These calculated values have been blurred a little, so none is exact.

Entry for the Zn$_{0.4375}$Mg$_{0.5625}$Se/Cd$_{0.8125}$Mg$_{0.1875}$S$_{0.5}$Se$_{0.5}$ heterojunction, coherently strained to (110)-oriented InP: approximate HSE06 + spin-orbit coupling ΔE$_v$ (Zn$_{0.4375}$Mg$_{0.5625}$Se relative to Cd$_{0.8125}$Mg$_{0.1875}$S$_{0.5}$Se$_{0.5}$) = -0.1 eV.
With approximate r2SCAN with HSE06 band edges, the hole injection barrier for a TaRh$_3$ contact on beryllium telluride (110) (remark: this method failed its lab check) is -0.34 eV.
The value we adopt for the approximate r2SCAN free energy of grain boundary segregation of the Ag(Al) alloy at 450 K is about -0.42 eV.
Applied to a vacancy on the germanium sublattice (V$_{\mathrm{Ge}}$) in α-quartz GeO$_2$ (remark: v_Ge can rearrange into a lower defect), approximate PBE0 gives the charge-state transition level (0/2-) referenced to the VBM as 4.26 eV.
For the activation energy of the diffusion coefficient for platinum-vacancy-assisted migration of platinum-site manganese in Pt (remark: In r2SCAN the guest polarises the host, so that the supercell has 16 Bohr magnetons at the lowest form, and 8 at the saddle), the approximate r2SCAN value is 2.3 eV.
